Estimates from a network trained on simulations (not simulated directly):

ML-r²SCAN+rVV10 run on SrMg6Zn3 (space group P21/m) finished: predicted band gap = 0.0 eV